Neural-network predictions for materials that may not exist (not simulated directly).

compound & space group & theory & optical permittivity ε$_{opt}$ \\
\hline
KBi & P2$_{1}$/c & ML-DFT-HSE06 & 9 \\
Zn$_{2}$Sn$_{2}$AsP$_{3}$ & C2 & ML-DFT-HSE06 & 10 \\